Calculated results with some random noise added

When Ga on Hf's site next to interstitial H in HfZrO4 (Pc) (an ordered alloy) is calculated with approximate HSE06, the association energy (energy released on pairing) for neutral pair from neutral constituents is 5.14 eV. We ran approximate HSE06 on a complex of a magnesium atom occupying a copper lattice site and a zinc atom occupying a copper lattice site in cuprite (red copper oxide) (remark: the host may rearrange around Mg_Cu–Zn_Cu(0); the host may rearrange around Mg_Cu(-1)) and found that its association energy (energy released on pairing) for EF at the CBM is 1.27 eV. We ran approximate HSE06 on a complex of a tin atom occupying an indium lattice site and an interstitial hydrogen atom in zinc-blende indium monophosphide and found that its association energy (energy released on pairing) for EF at the VBM is -0.2 eV. When a complex of a hafnium atom occupying an indium lattice site and a hafnium atom occupying an indium lattice site in cubic diindium trioxide is calculated with approximate HSE06, the association energy (energy released on pairing) for neutral pair from neutral constituents is 0.22 eV.